Within ML-r²SCAN, Os2Na3Rb3O10 (Pna21, orthorhombic) (for T = 300 K) is found to have a κ_lat without phonon-isotope scattering of 0.69 W/(m·K). alpha-AlCaBaF7 (for T = 300 K) was studied in ML-r²SCAN, where its κ_lat without phonon-isotope scattering equals 1.44 W/(m·K). AgCu8Ta7Rb14Se2F28 (Fddd, orthorhombic) (temperature: 300) was studied in ML-r2SCAN+rVV10, where its isotropic average of the lattice thermal conductivity tensor at 300 K without isotopic disorder (phonon Boltzmann equation, r2SCAN meta-GGA) equals 0.73 W/(m·K). Within ML-r2SCAN+rVV10, Ca2Si5N8 (Cc, monoclinic) (for T = 300 K) is found to have a κ_lat without phonon-isotope scattering of 6.8 W/(m·K). NiMgLi15O8F9 (P63/mmc, hexagonal) (for T = 300 K) was studied in ML-r²SCAN, where its κ_lat without phonon-isotope scattering equals 3.9 W/(m·K). Within ML-r²SCAN, Mg7Ca14GeP14N (P21/c, monoclinic) (for T = 300 K) is found to have a κ_lat without phonon-isotope scattering of 2.28 W/(m·K). AlGaCu2S4 (I-4, tetragonal) was studied in ML-r2SCAN+rVV10, where its isotropic average of the lattice thermal conductivity tensor at 300 K without isotopic disorder (phonon Boltzmann equation, r2SCAN meta-GGA) equals 8.6 W/(m·K). Within ML-r2SCAN+rVV10, NaIn3S5 (P-1) (temperature: 300) is found to have an isotropic average of the lattice thermal conductivity tensor at 300 K without isotopic disorder (phonon Boltzmann equation, r2SCAN meta-GGA) of 1.06 W/(m·K).